Calculated results with some random noise added

approximate HSE06 predicts that a complex of a zirconium atom occupying an aluminum site and a vacant nitrogen site in wurtzite AlN [P63mc] has a binding energy (attraction positive) for Zr_Al(+1) + v_N(+2) → Zr_Al–v_N(+3) of -0.93 eV.

approximate HSE06 predicts that the 1NN complex of the O monovacancy with interstitial H in monoclinic HfO2 (remark: at or just beyond a band edge in HSE06) has a E_C − ε(-2/-3) of 0.37 eV.

approximate HSE06 predicts that a Cl atom at an interstitial site beside a Se atom occupying a Si site in silicon has a binding energy (positive if they attract) (Se_Si(0) + Cl_i(+1) → Se_Si–Cl_i(+1)) of 1.37 eV.

approximate HSE06 gives the N_O-P_Si pair in zircon, ZrSiO4 a binding energy of the complex formed via N_O(+1) + P_Si(+1) → N_O–P_Si(+2) of 0.08 eV.

approximate HSE06 gives N at a site normally held by O with the Si_Al substitutional defect as its nearest neighbour in θ-Al2O3 [C2/m] an equilibrium binding energy at mid-gap of 1.01 eV.

approximate HSE06 predicts that the 1NN complex of Ca substituting for Ga with substitutional Sn on the Ga site in β-Ga2O3 has a binding energy (positive if they attract) (between neutral defects) of 4.25 eV.

approximate HSE06 hybrid DFT predicts that the complex formed by a Si-on-C antisite defect and a substitutional vanadium impurity at the Si site in 4H-silicon carbide has a (3+/2+) thermodynamic transition level above the valence band edge of -0.26 eV.

approximate HSE06 gives a complex of In on the Ge site and N replacing a Ge atom in diamond-cubic Ge [Fd-3m] a stabilization energy of the pair in In_Ge(-1) + N_Ge(0) → In_Ge–N_Ge(-1) of 1.41 eV.

approximate HSE06 gives Ta replacing a Hf atom beside a Sr atom occupying a Hf site in HfZrO4 [Pc] (an ordered alloy) (remark: the host may rearrange around Sr_Hf–Ta_Hf(+2); the host may rearrange around Sr_Hf–Ta_Hf(+1)) a +2/+1 charge-state transition energy above the VBM of 0.51 eV.

approximate HSE06 gives the first-neighbour pair formed by F substituting for O and the Si-on-Ga substitution in crystalline InGaZnO4, with Ga and Zn ordered in rows a binding energy at E_F = the valence band's top of -0.39 eV.

approximate HSE06 gives substitutional Al on the C sublattice paired with S in place of one C atom in cubic diamond (C) a binding energy for all-neutral constituents of 4.38 eV.

approximate HSE06 gives substitutional Zr on the Si site as a nearest neighbour of As substituting for Si in alpha-quartz SiO2 [P3221] a binding energy evaluated at mid-gap of 0.02 eV.

approximate r2SCAN predicts that Na in interstitial configuration, q = +1 in YF3 [Pnma] (orthorhombic) has a migration energy (along [0 1 0]) of 1.28 eV.

approximate r2SCAN gives diffusion of interstitial vanadium in monoclinic zirconia (+2 charge state, unpaired electrons: 3) an E$_{m}$ along [1 0 1] of 2.21 eV.

approximate r2SCAN gives Au interstitial with charge +1 in SrTiO3 [I4/mcm] (tetragonal) a migration barrier (in all three dimensions) of 1.96 eV.

approximate HSE06 gives the O interstitial paired with a single Zr atom replacing Y at nearest-neighbour distance in bixbyite Y2O3 a defect-pair binding energy for Zr_Y(+1) + O_i(-2) → Zr_Y–O_i(-1) of 0.62 eV.

approximate HSE06 gives substitutional C on the Ga site and the N interstitial side by side in wurtzite GaN a +3/+2 ionization level above the VBM of 0.87 eV.

approximate HSE06 gives F in place of one O atom paired with substitutional N on the O sublattice in wurtzite ZnO a fixed-charge binding energy for F_O(+1) + N_O(0) → F_O–N_O(+1) of 0.08 eV.

approximate HSE06 predicts that the O-on-Se substitution adjacent to substitutional Re on the W site in bulk 2H-WSe2 (remark: the donor level of Re_W is probably too deep) has a binding energy (positive if they attract) (Fermi level at the valence band's top) of -0.44 eV.

approximate r2SCAN gives Re(Ta) diffusing via V(Ta) in rock-salt TaC (remark: The lowest form has the vacancy as far from the guest as the definition allows, so they may repel, and be kept together only by the definition) a rate-limiting migration barrier (in all three dimensions) of 4.72 eV.

approximate r2SCAN predicts that Ca(i) [+2] in ZnTe [F-43m] (zinc-blende) has a hopping barrier for long-range diffusion (in all three dimensions) of 1.17 eV.

approximate HSE06 gives Ge replacing a La atom beside a F_O substitution in hexagonal La2O3 (remark: the host may rearrange around F_O–Ge_La(-2)) a transition level above valence band (-2/-4) of 4.77 eV.

approximate r2SCAN predicts that Cr_Ni + V_Ni complex in NiSi (orthorhombic) has a hopping barrier for long-range diffusion (along [0 1 0]) of 2.68 eV.

approximate HSE06 predicts that substitutional Be on the Ga site with the B_Ga substitutional defect as its nearest neighbour in zinc-blende GaAs [F-43m] has a binding energy, neutral complex from neutral partners of -0.15 eV.

approximate r2SCAN gives vacancy-assisted Al on In sites (with V_In) with charge -3 in InP (zinc-blende) a migration enthalpy (in all three dimensions) of 2.52 eV.

approximate HSE06 gives the Hf-on-Al substitution paired with a vacant La site at nearest-neighbour distance in rhombohedral perovskite LaAlO3 (remark: the host may rearrange around Hf_Al–v_La(+2); a lower state of Hf_Al–v_La(+2) may be missing) a pair binding energy for a Fermi level at the valence band's top of 0.59 eV.

approximate HSE06 predicts that a vacancy on the O site beside a Ga_Ti substitution in rutile TiO2 (remark: sensitive to the host's soft mode) has a binding energy (positive if they attract) (Ga_Ti(-1) + v_O(+1) → Ga_Ti–v_O(0)) of 0.2 eV.